- Fe$_{14}$Ge$_{5}$ [C2/m], (10$\bar{3}$) surface plane: ML-RPBE adsorption energy of N by RPBE -0.51 eV
- Fm-3m PbS(110) on Cm AlGa3N4(010) [wurtzite (11-20)]: ML-r2SCAN+rVV10 (remark: this method failed a lab check) work of separation 0.87 J/m²